compound & space group & method & remark & result \\
\hline
Lu₂VW₂O₁₀ & P1̄, no. 2 & ML-HSE06 & - & high-frequency relative permittivity 5.0 \\
In₀.₄₃₇₅Al₀.₅₆₂₅As₀.₃₇₅P₀.₆₂₅–In₀.₃₁₂₅Ga₀.₆₈₇₅As₀.₅₆₂₅P₀.₄₃₇₅ heterointerface, pseudomorphic on GaAs(001) & - & ML-HSE06 + spin-orbit coupling & this method failed a lab check & valence-band offset (In₀.₄₃₇₅Al₀.₅₆₂₅As₀.₃₇₅P₀.₆₂₅ minus In₀.₃₁₂₅Ga₀.₆₈₇₅As₀.₅₆₂₅P₀.₄₃₇₅) -0.4 eV \\
Mg2ZnTe3 & Amm2 & ML-r²SCAN & - & B_0 40 GPa \\
Ge₃₁ReTe₈Se₂₄ & R3m, no. 160 & ML-r²SCAN+rVV10 & - & plasma frequency 0.7 eV \\